Estimated by a model fitted to DFT

Calculations on a nearest-neighbor pair of Be on the Si site and Ag in place of one Si atom in 3C-SiC with ML-HSE06 yield a binding energy (Fermi level at the valence band's top) of 0.84 eV.

Calculations on a vacancy left by a missing O atom with N substituting for O as its nearest neighbour in m-HfO2 with ML-predicted HSE06 yield a complex binding energy with E_F at mid-gap of 0.85 eV.